Rough figures, taken from calculations and perturbed at random

{"compound": "monoclinic hafnia", "system": "complex of Nb incorporated on the Hf sublattice and Sn incorporated on the Hf sublattice (Nb_{Hf}–Sn_{Hf})", "method": "approximate HSE06", "binding energy ((Nb_{Hf}-Sn_{Hf})⁻³ formed from Nb_{Hf}⁻¹ + Sn_{Hf}⁻², > 0 is attractive) [eV]": -0.22}
{"compound": "wurtzite zinc oxide", "system": "complex of N incorporated on the O sublattice and S incorporated on the O sublattice (N_{O}–S_{O})", "method": "approximate HSE06", "remark": "N_O–S_O can rearrange into a lower defect", "binding energy ((N_{O}-S_{O})⁺² formed from N_{O}⁺² + S_{O}⁰, > 0 is attractive) [eV]": 0.76}
{"compound": "zinc-blende cadmium telluride", "space_group": "F-43m, no. 216", "system": "complex of P incorporated on the Te sublattice and a Te monovacancy (P_{Te}–V_{Te})", "method": "approximate HSE06", "remark": "the host may rearrange around P_Te–v_Te(-1)", "binding energy ((P_{Te}-V_{Te})⁻¹ formed from P_{Te}⁻¹ + V_{Te}⁰, > 0 is attractive) [eV]": 0.29}
{"compound": "zinc-blende Si0.5Ge0.5", "system": "complex of Ga incorporated on the Si sublattice and the O interstitial (Ga_{Si}–O_{i}), ordered alloy", "method": "approximate HSE06", "binding energy (neutral pair from neutral constituents, > 0 is attractive) [eV]": -0.26}